Estimates from a network trained on simulations for materials that may not exist (not first-principles results)

## Rh3Se8 contact to AlN(10-10)
ML-r2SCAN with HSE06 band edges results
remark: this method failed a lab check
n-type SBH: 3.05 eV

## Ti3Rh5 contact to F-terminated diamond(111)
ML-r2SCAN with HSE06 band edges results
remark: this method failed a lab check
n-type SBH: 0.70 eV